Surrogate-model predictions

Q: What does estimated r²SCAN+rVV10 give for SrSn(111) on top of CaMg$_{2}$N$_{2}$(0001) (remark: this method failed a lab check: work of separation)?
A: The work of separation is 0.7 J/m².

Q: What does estimated r²SCAN+rVV10 give for Fm-3m TaC(100) on F-43m SiGe(110) (remark: this method failed a lab check: work of separation)?
A: The work of separation is 1.5 J/m².

Q: What does estimated r²SCAN+rVV10 give for P42/mnm TaO2(101) on Pnma PtGe(001)?
A: The work of separation is 1.5 J/m².

Task: estimate the estimated r²SCAN+rVV10 result for HoTl(110) on top of RuO$_{2}$(101).
Answer: work of separation 3.5 J/m²

Q: What does estimated r²SCAN+rVV10 give for Im-3m Ta(110) on R-3m NaTlO2(10-14) (remark: this method failed a lab check: work of separation)?
A: The work of separation is 4.4 J/m².

Task: estimate the estimated r²SCAN+rVV10 result for Ag$_{3}$Sn(100) on top of SrBiO$_{3}$(011) (remark: this method failed a lab check: work of separation).
Answer: work of separation 0.9 J/m²

Task: estimate the estimated r²SCAN+rVV10 result for K$_{2}$Pt(110) on top of BaSnO$_{3}$(110).
Answer: work of separation 1.3 J/m²

Task: estimate the estimated r²SCAN+rVV10 result for a Sr(001) coating on MoB$_{2}$(01−12) (remark: this method has passed no lab check, and failed one on pairs that react).
Answer: work of separation 2 J/m²

Q: What does estimated r²SCAN+rVV10 give for BeSiN$_{2}$(010) on top of ZnCN$_{2}$(110)?
A: The work of separation is 1.2 J/m².

Q: What does estimated r²SCAN+rVV10 give for YGe$_{3}$(010) on top of V$_{3}$Si(110)?
A: The work of separation is 4.7 J/m².

Task: estimate the estimated r²SCAN+rVV10 result for Cr$_{5}$B$_{3}$(001) on top of Sr$_{2}$Sn(001) (remark: this method failed a lab check: work of separation).
Answer: work of separation 2.1 J/m²

Task: estimate the estimated r²SCAN+rVV10 result for Nb$_{3}$Pt(110) on top of Y$_{3}$TaO$_{7}$(100) (remark: this method failed a lab check: work of separation).
Answer: work of separation 2.6 J/m²

Q: What does estimated r²SCAN+rVV10 give for LaPt$_{2}$(110) on top of Sc$_{2}$Se$_{3}$(001) (remark: this method failed a lab check: work of separation)?
A: The work of separation is 1.4 J/m².

Q: What does estimated r²SCAN+rVV10 give for LaCuOS(001) on top of Na$_{2}$O(111)?
A: The work of separation is 1.2 J/m².

Q: What does estimated r²SCAN+rVV10 give for BeAl$_{2}$O$_{4}$(010) on top of Rb$_{2}$CaH$_{4}$(001)?
A: The work of separation is 1 J/m².

Task: estimate the estimated r²SCAN+rVV10 result for Pa-3 PdAs2(110) on Fm-3m Cs2PtCl6(110) (remark: this method failed a lab check: work of separation).
Answer: work of separation 0.3 J/m²

Q: What does estimated r²SCAN+rVV10 give for R-3m BaGeF6(01-12) on R-3m LiCoO2(0001)?
A: The work of separation is 0.5 J/m².

Task: estimate the estimated r²SCAN+rVV10 result for PtGe$_{2}$(010) on top of BaSiO$_{3}$(001) (remark: this method failed a lab check: work of separation).
Answer: work of separation 0.9 J/m²

Task: estimate the estimated r²SCAN+rVV10 result for LaCd(100) on top of TaP(001).
Answer: work of separation 2.9 J/m²

Q: What does estimated r²SCAN+rVV10 give for Ge(111) on top of InS(010)?
A: The work of separation is 1.4 J/m².

Task: estimate the estimated r²SCAN+rVV10 result for Pbcn Mo2C(010) on P63/mmc Ru(10-10).
Answer: work of separation 5.2 J/m²

Task: estimate the estimated r²SCAN+rVV10 result for Si(100) on top of PbTe(110).
Answer: work of separation 1.1 J/m²

Q: What does estimated r²SCAN+rVV10 give for InBi(001) on top of Ta$_{4}$N$_{5}$(100)?
A: The work of separation is 1.3 J/m².

Task: estimate the estimated r²SCAN+rVV10 result for an In(101) coating on Mo$_{2}$N(001) (remark: this method has passed no lab check, and failed one on pairs that react).
Answer: work of separation 2.1 J/m²

Q: What does estimated r²SCAN+rVV10 give for Ti(0001) on top of YNi$_{2}$(110)?
A: The work of separation is 4.3 J/m².

Q: What does estimated r²SCAN+rVV10 give for PtTe$_{2}$(0001) on top of Li$_{2}$Te(111) (remark: this method failed a lab check: work of separation)?
A: The work of separation is 0.3 J/m².

Q: What does estimated r²SCAN+rVV10 give for ThN(110) on top of YIr$_{2}$(111)?
A: The work of separation is 2.8 J/m².

Task: estimate the estimated r²SCAN+rVV10 result for TlInS$_{2}$(0001) on top of SrUO$_{4}$(01-12).
Answer: work of separation 0.3 J/m²

Task: estimate the estimated r²SCAN+rVV10 result for Y$_{5}$Si$_{3}$(10-10) on top of HfSi(110).
Answer: work of separation 2.4 J/m²

Q: What does estimated r²SCAN+rVV10 give for Fm-3m CoSi2(110) on Cmmm Ta5B6(010)?
A: The work of separation is 4.6 J/m².

Q: What does estimated r²SCAN+rVV10 give for Fm-3m Co(110) on Fm-3m SrF2(110) (remark: this method failed a lab check: work of separation)?
A: The work of separation is 0.5 J/m².

Task: estimate the estimated r²SCAN+rVV10 result for Sr$_{4}$As$_{2}$O(001) on top of SiC$_{2}$N$_{4}$(100).
Answer: work of separation 0.8 J/m²